Estimated by a model fitted to DFT

compound & theory & remark & result \\
\hline
cubic Laves phase HfMo$_{2}$(110) with a cubic SrMg(110) overlayer & estimated r2SCAN+rVV10 & - & separation work 2.26 J/m² \\
Fm-3m Co2FeAl(100) on P4/nmm Ba2OTe(001) & estimated r2SCAN+rVV10 & this method failed a lab check: work of separation & separation work 0.98 J/m² \\
pyrite-type RuTe$_{2}$(111) with a cubic HoTl(111) overlayer & estimated r2SCAN+rVV10 & this method failed a lab check: work of separation & separation work 2.62 J/m² \\
Pm-3m BaNbO3(100) on Fd-3m Ge(111) & estimated r2SCAN+rVV10 & this method failed a lab check: work of separation & separation work 1.48 J/m² \\
rhombohedral NaRhO$_{2}$(10$\bar{1}$4) with an orthorhombic Ag$_{3}$Sn(001) overlayer & estimated r2SCAN+rVV10 & this method failed a lab check: work of separation & separation work 1.33 J/m² \\
orthorhombic Pt$_{2}$Ge$_{3}$(001) with a tetragonal VNi$_{3}$(101) overlayer & estimated r2SCAN+rVV10 & - & separation work 3.77 J/m² \\
marcasite-type CuSe$_{2}$(001) with a tetragonal Y$_{2}$BiO$_{2}$(001) overlayer & estimated r2SCAN+rVV10 & - & separation work 2.88 J/m² \\
Fddd TiSi2(111) on Pm-3m ZrIr3(110) & estimated r2SCAN+rVV10 & - & separation work 5.17 J/m² \\
Fm-3m Au(110) on Cmcm Nb2B3(111) & estimated r2SCAN+rVV10 & - & separation work 2.95 J/m² \\
Pm-3m TiRe(110) on P63/mmc Pm(0001) & estimated r2SCAN+rVV10 & - & separation work 3.22 J/m² \\
I4/mcm Ni2B(101) on Im-3m Li(110) & estimated r2SCAN+rVV10 & - & separation work 2.76 J/m² \\
4H SiC(10$\bar{1}$0) with a tetragonal SrAu$_{2}$O$_{4}$(100) overlayer & estimated r2SCAN+rVV10 & - & separation work 4.27 J/m² \\
Fm-3m Au(111) on Fd-3m LaNi2(110) & estimated r2SCAN+rVV10 & - & separation work 3 J/m² \\
chalcopyrite AgInTe$_{2}$(110) with a hexagonal NbSi$_{2}$(10$\bar{1}$0) overlayer & estimated r2SCAN+rVV10 & this method failed a lab check: work of separation & separation work 1.6 J/m² \\
Fm-3m Pt(111) on I4/m Nb21S8(110) & estimated r2SCAN+rVV10 & - & separation work 5.43 J/m² \\
monoclinic Pt$_{3}$Si(10$\bar{1}$) with a hexagonal Sc$_{5}$Si$_{3}$(10$\bar{1}$0) overlayer & estimated r2SCAN+rVV10 & - & separation work 4.57 J/m² \\
trigonal Ti$_{2}$O(01$\bar{1}$1) with an orthorhombic PdGe(101) overlayer & estimated r2SCAN+rVV10 & - & separation work 2.84 J/m² \\
cubic Si(110) with a TiSi$_{2}$(010) (Cmcm) overlayer & estimated r2SCAN+rVV10 & this method failed a lab check: work of separation & separation work 2.73 J/m² \\
Fm-3m SrO(100) on I-42d AgAlTe2(103) & estimated r2SCAN+rVV10 & - & separation work 0.5 J/m² \\
tetragonal RbAgO(110) with an orthorhombic GeS(100) overlayer & estimated r2SCAN+rVV10 & - & separation work 0.39 J/m² \\
bcc Cs(100) with a tetragonal TiAl$_{3}$(001) overlayer & estimated r2SCAN+rVV10 & - & separation work 0.69 J/m² \\
Sr(111) on top of MoO$_{2}$(010) & estimated r2SCAN+rVV10 & this method has passed no lab check, and failed one on pairs that react & ideal work of separation (W$_{sep}$) 2.48 J/m² \\
hexagonal InGaO$_{3}$(10$\bar{1}$0) with an orthorhombic AuSn$_{4}$(001) overlayer & estimated r2SCAN+rVV10 & this method failed a lab check: work of separation & separation work 0.85 J/m² \\
tetragonal InGaP$_{2}$(100) [zincblende (110)] with a cubic V$_{3}$Sb(110) overlayer & estimated r2SCAN+rVV10 & this method failed a lab check: work of separation & separation work 4.07 J/m² \\
cubic Y$_{2}$Ti$_{2}$O$_{7}$(110) with a rhombohedral Ni$_{3}$S$_{2}$(01$\bar{1}$2) overlayer & estimated r2SCAN+rVV10 & this method failed a lab check: work of separation & separation work 0.77 J/m² \\
Pm-3m MgPd(111) on P63/mmc AuSn(10-10) & estimated r2SCAN+rVV10 & - & separation work 2.28 J/m² \\
cubic Mo$_{3}$Si(111) with a cubic Ca(111) overlayer & estimated r2SCAN+rVV10 & - & separation work 2.53 J/m² \\
orthorhombic PtGeSe(010) with a NaCl-type HoS(100) overlayer & estimated r2SCAN+rVV10 & this method failed a lab check: work of separation & separation work 1.42 J/m² \\
orthorhombic YCuS$_{2}$(001) with a rhombohedral Bi(0001) overlayer & estimated r2SCAN+rVV10 & this method failed a lab check: work of separation & separation work 0.38 J/m² \\
tetragonal AgAlS$_{2}$(101) with a cubic ScAl$_{3}$(100) overlayer & estimated r2SCAN+rVV10 & this method failed a lab check: work of separation & separation work 1.55 J/m² \\
cubic Pd$_{3}$Sn(110) with a fcc Pt(100) overlayer & estimated r2SCAN+rVV10 & - & separation work 3.7 J/m² \\
trigonal TiTe$_{2}$(0001) with an α-Ti$_{2}$Se(010) overlayer & estimated r2SCAN+rVV10 & - & separation work 1.3 J/m² \\